Formula, Symmetry, Functional, Effective d33 along the optimum direction [pC/N]
monoclinic Sr3ZrO5, C2, ML-r²SCAN+U and HSE06, 6.1